AlF₃ (space group R3̄c, rhombohedral) was studied in ML-r2SCAN, where its hole mass (along c) equals 5 m_e.

Within ML-r2SCAN, Cr₂GaNaO₈ (space group P3̄m1, trigonal) is found to have a hole mass (along c) of 7 m_e.

IrAlSe (space group Pca21) was studied in ML-r2SCAN, where its hole mass (along c) equals 0.6 m_e.

Within ML-r2SCAN+rVV10, Ba₃SSe₂ (space group Immm, orthorhombic) is found to have a hole mass (along c) of 1.0 m_e.

Within ML-r2SCAN+rVV10, C₈H₆MgBr₂Ta₄ (space group Cmcm, orthorhombic) is found to have a hole mass (along c) of 2.0 m_e.

Within ML-r2SCAN+rVV10, C₁₄H₈AuTaN₇ (space group C2/m, monoclinic) is found to have a hole mass (along c) of 2.7 m_e.

AgBrLaN (space group P1̄, triclinic) was studied in ML-r2SCAN+rVV10, where its hole mass (along c) equals 2.0 m_e.

Within ML-r2SCAN, FPrS (space group P4/nmm, tetragonal) is found to have a hole mass (along c) of 4 m_e.

Within ML-r2SCAN+rVV10, As₂₄Cd₁₁Re (space group C222, orthorhombic) is found to have a hole mass (along c) of 0.9 m_e.

Within ML-r2SCAN+rVV10, Br₆F₃Li₂N₃Zr₄ (space group Pmmn, orthorhombic) is found to have a hole mass (along c) of 6 m_e.

Within ML-r2SCAN, SmCrSe3 (space group Pnma) is found to have a hole mass (along c) of 1.2 m_e.

IrMnO₆W (space group P1̄, triclinic) was studied in ML-r2SCAN+U, where its hole mass (along c) equals 2.8 m_e.

Within ML-r2SCAN+U, BaF₃K (space group P6₃/mmc, hexagonal) is found to have a hole mass (along c) of 4 m_e.

CsCuF₆Fe (space group P1, triclinic) was studied in ML-r2SCAN+U, where its hole mass (along c) equals 15 m_e.

Within ML-r2SCAN, Mg7Si8O22(O2) (space group C2/m) is found to have a hole mass (along c) of 7 m_e.

Within ML-r2SCAN, Ca₂O₁₁Ru₂Ta₂ (space group P1, triclinic) is found to have a hole mass (along c) of 4 m_e.

RbUNbO6 (space group Imma) was studied in ML-r2SCAN, where its hole mass (along c) equals 2.5 m_e.

NaPdBr5 (space group P-31m) was studied in ML-r2SCAN+rVV10, where its hole mass (along c) equals 1.7 m_e.

MgZnGe2As4 (space group I-4) was studied in ML-r2SCAN, where its hole mass (along c) equals 0.28 m_e.

Within ML-r2SCAN, Ba₂Be₂Ga₂O₉Si (space group P1̄, triclinic) is found to have a hole mass (along c) of 6 m_e.

CrCs₄O₅ (space group I4, tetragonal) was studied in ML-r2SCAN, where its hole mass (along c) equals 15 m_e.

BaLaCuTeSe2 (space group Cmcm) was studied in ML-r2SCAN+rVV10, where its hole mass (along c) equals 1.4 m_e.

Ag₃Ga₂KS₃Se₂ (space group I2₁2₁2₁, orthorhombic) was studied in ML-r2SCAN+rVV10, where its hole mass (along c) equals 1.0 m_e.

Within ML-r2SCAN+rVV10, I2TcBrCl5 (space group I4mm) is found to have a hole mass (along c) of 4 m_e.

Within ML-r2SCAN+U, BaTiN2 (space group R-3m) is found to have a hole mass (along c) of 1.0 m_e.

Cs₂I₃K₅O₂ (space group I4/mmm, tetragonal) was studied in ML-r2SCAN+rVV10, where its hole mass (along c) equals 10 m_e.

LiO₄TlZn₂ (space group I4̄2m, tetragonal) was studied in ML-r2SCAN, where its hole mass (along c) equals 1.7 m_e.

Within ML-r2SCAN+U, InAgMoF9 (space group Pmna) is found to have a hole mass (along c) of 7 m_e.

Cs7RbLu8S16 (space group Pm) was studied in ML-r2SCAN, where its hole mass (along c) equals 5 m_e.

Within ML-r2SCAN+rVV10, CrPO3 (space group Pnma) is found to have a hole mass (along c) of 6 m_e.

Within ML-r2SCAN+rVV10, BaCl₆Pd (space group R3̄m, rhombohedral) is found to have a hole mass (along c) of 3 m_e.

Ca₃GeNa₂P₄ (space group C222, orthorhombic) was studied in ML-r2SCAN+rVV10, where its hole mass (along c) equals 0.5 m_e.